The numbers that follow are not calculations or measurements: all are machine-learned estimates of what the specified method would give. Some random noise has been added.

Going by estimated r2SCAN+rVV10, the relaxed work of separation for Na (110) deposited over 1.1e15 atoms/cm² of H on CrB-structured TaB (111) (remark: this method has passed no lab check, and failed one on pairs that react) should be about 1.49 J m-2.
Estimated segregation energy (negative when the best interface site is more stable than a site inside the semiconductor) for a substitutional N atom at the interface that Si (100) forms with Ca5Ge3 (remark: an idealized interface) (estimated r2SCAN): about -3.28 eV.
The interfacial work of separation (both surfaces relaxed, impurity retained by the one that binds it more strongly) obtained with estimated r2SCAN for the Al3Sc (111)-on-anti-CdI2-structured Ta2C (01-11) interface carrying Cl at a coverage of 0.33 ML (remark: not checked against measurements) is 0.3 J m-2.
The estimated r2SCAN value of the interface segregation energy for interstitial Sc at the interface of Ni2Ge on Si (110) (remark: an idealized interface) is -2.7 eV.
System: the complex formed by Mo-site Pd and a Zn interstitial defect in 2H-molybdenum disulfide (P6₃/mmc); functional: estimated HSE06; pair binding energy for neutral pair from neutral constituents (positive if bound): about 2.0 eV.
Our estimated HSE06 estimate of the association energy (isolated defects minus complex) for neutral defects for Si on In's site next to interstitial O in CuAu-I ordered InGaAs2 (P-4m2, an ordered alloy) is about 0.83 eV.
This section concerns Ag on Ge's site next to interstitial Pt in diamond-cubic Ge (Fd-3m), whose pairing energy for neutral pair from neutral constituents (positive means attraction) in estimated HSE06 is about 1.48 eV.
If you need the attachment energy (one extra neutral interstitial joining a neutral cluster, positive if bound) for α-Ge containing the Cu interstitial attached to the dopant-decorated vacancy ZnV, estimated HSE06 gives 3.0 eV.
Estimated HSE06 puts the binding energy for neutral defects (energy cost of separating the pair) for the Ru-vacancy pair (Ru_{i}–V_{Sc}) in C-type scandium sesquioxide at about 8.6 eV.
The value we adopt for the estimated r2SCAN+rVV10 relaxed separation work (lower of the values for leaving the impurity on the film or on the substrate) of the Ru (0001)-on-γ-LiAlO2-structured LiAlO2 (100) interface carrying a sheet density of 1.4e15 H atoms per cm² (remark: this method failed a lab check: a work of adhesion's change between two substrates) is 0.6 J m-2.
The segregation energy (final minus initial energy as the dopant leaves the semiconductor interior for the best interface site) for Nb3Ge on Ge (110) with a single Be atom replacing Ge at the interface (remark: an idealized interface), according to estimated r2SCAN, is -1.3 eV.
In estimated HSE06, the binding energy (positive if they attract) (between neutral defects) associated with the F_Ge-Liᵢ complex in zincblende SiGe (F-43m, ordered mixed crystal) is about 1.25 eV.
The short answer is that the estimated HSE06 trap binding energy (last interstitial only, all species neutral, positive if trapped) for the Se2V cluster in Ge with an interstitial Ru atom attached is 2.20 eV.
For reference, the estimated HSE06 binding energy (positive if they attract) (between neutral defects) for the Ag<sub>Ge</sub>–W<sub>Ge</sub> complex in diamond-cubic Ge (Fd-3m) is 0.7 eV.
For a film of Ag (111) on fluorite-structured NiSi2 (111) with B at an areal density of 14.0 nm^-2 at the interface (remark: not checked against measurements), the interfacial work of separation at the estimated r2SCAN level of theory is 1.27 J m-2.
